1. ZnRu2Hf3 in P4/mmm: ML-DFT-r2SCAN (remark: probably metallic, and in good metals electrons carry most of the heat) minimum lattice thermal conductivity κ_min 0.8 W/(m K)
2. Al6PtRh in P4/mmm: ML-DFT-r2SCAN (remark: probably metallic, and in good metals electrons carry most of the heat) minimum lattice thermal conductivity κ_min 1.1 W/(m K)
3. Ir4La2GeAs3 in P-4m2: ML-DFT-r2SCAN (remark: probably metallic, and in good metals electrons carry most of the heat) minimum lattice thermal conductivity κ_min 0.72 W/(m K)
4. V2Nb4Si5 in Ibam: ML-DFT-r2SCAN (remark: probably metallic, and in good metals electrons carry most of the heat) minimum lattice thermal conductivity κ_min 1.6 W/(m K)
5. Rh2Ta5Sb in I4/mcm: ML-DFT-r2SCAN (remark: probably metallic, and in good metals electrons carry most of the heat) minimum lattice thermal conductivity κ_min 0.78 W/(m K)
6. Pt15Cu6Co4Zr15 in P4/mmm: ML-DFT-r2SCAN (remark: probably metallic, and in good metals electrons carry most of the heat) minimum lattice thermal conductivity κ_min 0.79 W/(m K)
7. AlBiH2O4 in Pmn21: ML-DFT-r2SCAN minimum lattice thermal conductivity κ_min 1.2 W/(m K)
8. Sc9O3N7 in Cm: ML-DFT-r2SCAN minimum lattice thermal conductivity κ_min 2.3 W/(m K)
9. Ba3Si4C6 in P6/mmm: ML-DFT-r2SCAN (remark: probably metallic, and in good metals electrons carry most of the heat) minimum lattice thermal conductivity κ_min 1.2 W/(m K)
10. SnNb4Ti in Cmmm: ML-DFT-r2SCAN (remark: probably metallic, and in good metals electrons carry most of the heat) minimum lattice thermal conductivity κ_min 0.9 W/(m K)
11. Zn6NiPd5 in Cmmm: ML-DFT-r2SCAN (remark: probably metallic, and in good metals electrons carry most of the heat) minimum lattice thermal conductivity κ_min 0.9 W/(m K)
12. NdSe2 in P21/c: ML-DFT-r2SCAN minimum lattice thermal conductivity κ_min 0.60 W/(m K)
13. Mg7Bi2 in P-3m1: ML-DFT-r2SCAN (remark: probably metallic, and in good metals electrons carry most of the heat) minimum lattice thermal conductivity κ_min 0.45 W/(m K)
14. BMo6Ir in I-43m: ML-DFT-r2SCAN (remark: probably metallic, and in good metals electrons carry most of the heat) minimum lattice thermal conductivity κ_min 1.2 W/(m K)
15. NaO2 in Pbca: ML-DFT-r2SCAN minimum lattice thermal conductivity κ_min 1.0 W/(m K)
16. V4NbZn in F-43m: ML-DFT-r2SCAN (remark: probably metallic, and in good metals electrons carry most of the heat) minimum lattice thermal conductivity κ_min 1.0 W/(m K)